According to ML-HSE06, amorphous Ti80As20 oxynitride with 12% N (remark: a learned potential made the glass) has a predicted Eg (with band tails) of 3.22 eV.

At the ML-r²SCAN+rVV10 level, hexagonal Hf(0001) covered by orthorhombic Ta5B6(010) (remark: this method failed a lab check) shows an interface separation energy of 5.39 J/m2.